Learned estimates of DFT results for real and hypothetical materials (not simulated directly):

We ran ML-DFT-r2SCAN on Si6O11(OH)2 (C2/m) (at 300 K) and found that its lattice thermal conductivity along the c axis is 1.90 W m-1 K-1.
We ran ML-r2SCAN+rVV10 on Zn2Sn2As3P (C2) (at 300 K) and found that its lattice thermal conductivity along the c axis is 18.6 W m-1 K-1.
When Ba3Sr3AlVB2S13 (R3m) (at 300 K) is calculated with ML-DFT-r2SCAN, the lattice thermal conductivity along the c axis is 0.71 W m-1 K-1.
When WMoO5 (P4/n) (T = 300 K) is calculated with ML-r2SCAN+U+rVV10, the lattice thermal conductivity along the c axis is 5.0 W m-1 K-1.
When Cu4Hf7S16 (R3m) (T = 300 K) is calculated with ML-r2SCAN+rVV10, the lattice thermal conductivity along the c axis is 2.60 W m-1 K-1.
We ran ML-r2SCAN+U on FrCrTe4 (C2/c) (at 300 K) and found that its lattice thermal conductivity along the c axis is 0.52 W m-1 K-1.
When PrPSe (Pnma) (at 300 K) is calculated with ML-DFT-r2SCAN, the lattice thermal conductivity along the c axis is 3.48 W m-1 K-1.
When FeCoTeAs2Se (P21/c) (T = 300 K) is calculated with ML-DFT-r2SCAN, the lattice thermal conductivity along the c axis is 12.1 W m-1 K-1.
When Y2Cu(SO4)2(TeO3)2 (P-1) (T = 300 K) is calculated with ML-r2SCAN+U, the lattice thermal conductivity along the c axis is 1.94 W m-1 K-1.
We ran ML-DFT-r2SCAN on Lu4GeO8 (Pnma) (T = 300 K) and found that its lattice thermal conductivity along the c axis is 4.3 W m-1 K-1.
We ran ML-DFT-r2SCAN on RbSrVO4 (P212121) (T = 300 K) and found that its lattice thermal conductivity along the c axis is 1.24 W m-1 K-1.
When B3Y13O24 (C2) (T = 300 K) is calculated with ML-DFT-r2SCAN, the lattice thermal conductivity along the c axis is 4.3 W m-1 K-1.
When TlSmSe2 (R-3m) (T = 300 K) is calculated with ML-r2SCAN+rVV10, the lattice thermal conductivity along the c axis is 1.24 W m-1 K-1.
When Rb3InAs2 (Ibam) (T = 300 K) is calculated with ML-r2SCAN+rVV10, the lattice thermal conductivity along the c axis is 0.77 W m-1 K-1.
When BaCuPaS4 (P21/m) (at 300 K) is calculated with ML-r2SCAN+rVV10, the lattice thermal conductivity along the c axis is 1.16 W m-1 K-1.
We ran ML-DFT-r2SCAN on BaAl2SiS6 (P1) (at 300 K) and found that its lattice thermal conductivity along the c axis is 1.32 W m-1 K-1.
We ran ML-r2SCAN+rVV10 on Li2NaPaTe4 (P2/m) (T = 300 K) and found that its lattice thermal conductivity along the c axis is 1.09 W m-1 K-1.
When TlSbSe2 (R-3m) (T = 300 K) is calculated with ML-r2SCAN+rVV10, the lattice thermal conductivity along the c axis is 0.79 W m-1 K-1.
We ran ML-r2SCAN+U on CuWO4 (copper tungstate) (Cmcm) (T = 300 K) and found that its lattice thermal conductivity along the c axis is 5.3 W m-1 K-1.
When orthorhombic samarium aluminate (T = 300 K) is calculated with ML-DFT-r2SCAN, the lattice thermal conductivity along the c axis is 9.8 W m-1 K-1.
We ran ML-DFT-r2SCAN on NaBSe2O8 (C2/m) (at 300 K) and found that its lattice thermal conductivity along the c axis is 1.13 W m-1 K-1.
When C8H12CuN4O6V2 (P21/c) (at 300 K) is calculated with ML-r2SCAN+rVV10, the lattice thermal conductivity along the c axis is 1.60 W m-1 K-1.
We ran ML-r2SCAN+rVV10 on Ba2CdSbN (R3m) (T = 300 K) and found that its lattice thermal conductivity along the c axis is 1.49 W m-1 K-1.
When Ge2WI2Cl4O6 (P1) (T = 300 K) is calculated with ML-r2SCAN+rVV10, the lattice thermal conductivity along the c axis is 0.85 W m-1 K-1.
When Cu2BeSiTe2S2 (Fmm2) (T = 300 K) is calculated with ML-DFT-r2SCAN, the lattice thermal conductivity along the c axis is 5.6 W m-1 K-1.
When Ca2LaYGa2O8 (Pnma) (T = 300 K) is calculated with ML-DFT-r2SCAN, the lattice thermal conductivity along the c axis is 2.46 W m-1 K-1.
When Nd2O2S (neodymium oxysulfide) (P-3m1) (T = 300 K) is calculated with ML-DFT-r2SCAN, the lattice thermal conductivity along the c axis is 11.5 W m-1 K-1.
When LuSbO3 (P-31m) (T = 300 K) is calculated with ML-DFT-r2SCAN, the lattice thermal conductivity along the c axis is 4.9 W m-1 K-1.
When HgGa4Sb4S (R3m) (T = 300 K) is calculated with ML-DFT-r2SCAN, the lattice thermal conductivity along the c axis is 2.27 W m-1 K-1.
We ran ML-DFT-r2SCAN on Mg2AsH (I-42d) (T = 300 K) and found that its lattice thermal conductivity along the c axis is 7.3 W m-1 K-1.
We ran ML-DFT-r2SCAN on BIr3O6 (R-3) (T = 300 K) and found that its lattice thermal conductivity along the c axis is 21.1 W m-1 K-1.
When MgGa2SiP4 (I-42m) (at 300 K) is calculated with ML-DFT-r2SCAN, the lattice thermal conductivity along the c axis is 30.4 W m-1 K-1.